{"formula": "Sr₃Na₃K₆Br₁₀Cl₅", "sg": "Ccce", "xc": "ML-r2SCAN+rVV10", "me* (DOS) [mₑ]": 0.39}
{"formula": "rubidium lithium cadmium hydride RbLiCdH₄", "sg": "P6₃", "xc": "ML-r2SCAN", "me* (DOS) [mₑ]": 1.60}
{"formula": "calcium manganese aluminum oxide CaMnAlO₄", "sg": "R3m", "xc": "ML-r2SCAN+U", "me* (DOS) [mₑ]": 3.0}
{"formula": "H₂₄C₃₆Br₃N₃O₇", "sg": "P1̄", "xc": "ML-r2SCAN+rVV10", "me* (DOS) [mₑ]": 8.8}
{"formula": "C18H17BrF2O2", "sg": "P21", "xc": "ML-r2SCAN+rVV10", "me* (DOS) [mₑ]": 7.6}
{"formula": "C₃₀H₃₂N₂O₂S₂Si₂", "sg": "P1̄", "xc": "ML-r2SCAN+rVV10", "me* (DOS) [mₑ]": 5.1}
{"formula": "KTlSiSeS2", "sg": "C2/m", "xc": "ML-r2SCAN+rVV10", "me* (DOS) [mₑ]": 1.39}
{"formula": "Ba4HfSn3Si12O36", "sg": "P312", "xc": "ML-r2SCAN", "me* (DOS) [mₑ]": 0.56}
{"formula": "Sb₂O₅ (antimony(V) oxide)", "sg": "Pmmn", "xc": "ML-r2SCAN", "me* (DOS) [mₑ]": 0.242}
{"formula": "strontium copper uranium oxide Sr₂CuUO₆", "sg": "P3₂21", "xc": "ML-r2SCAN", "me* (DOS) [mₑ]": 20.1}
{"formula": "Cu₂LuPr₂Ge₂O₁₀", "sg": "P2₁/c", "xc": "ML-r2SCAN", "me* (DOS) [mₑ]": 8.7}
{"formula": "Ga₂In₃Cu₃P₂S₆", "sg": "I4̄2m", "xc": "ML-r2SCAN+rVV10", "me* (DOS) [mₑ]": 0.119}